# Values estimated by a neural network for possibly hypothetical materials

Ta<sub>8</sub>CoSi<sub>3</sub> in #89; ML-r²SCAN; d ln M/d ln V: 5.44
Ca2Sn5Zn5 in Pmmm; ML-r²SCAN; N(E<sub>F</sub>) with SOC: 0.345 per eV per atom
Na<sub>3</sub>GaCo<sub>2</sub>O<sub>6</sub> in #2; ML-r2SCAN+U shifted to the HSE06 gap; absorption threshold for vertical transitions at α = 1 μm⁻¹: 4.18 eV
Y<sub>2</sub>GeB<sub>2</sub>O<sub>8</sub> in #60; ML-r2SCAN shifted to the HSE06 gap; birefringence at 589 nm: 0.030
YMg2Sn2 in Immm; ML-r²SCAN; mean sound speed: 2.46 km s⁻¹
KLi3Fe(C2S4)3 in C2/c; ML-r2SCAN+U; phonon contribution to the Helmholtz free energy (T = 200 K): 48.2 meV/atom
ZrRu3Al2 in P4/mmm; ML-r²SCAN; heat of formation with spin-orbit effects included: -0.69 eV per atom
La<sub>4</sub>In<sub>8</sub>Ni<sub>3</sub>Ir<sub>8</sub> in #160; ML-r²SCAN; plasmonic figure of merit −ε′/ε″ at 633 nm: 0.17